1. Sc5Ge3(10-10) on top of MgO(100): ML-r2SCAN+rVV10 (remark: this method failed a lab check) work per unit area to separate the interface into two free surfaces 1.0 J/m^2
2. Si(111) on top of GeSe(100): ML-r2SCAN+rVV10 (remark: this method failed a lab check) work per unit area to separate the interface into two free surfaces 1.3 J/m^2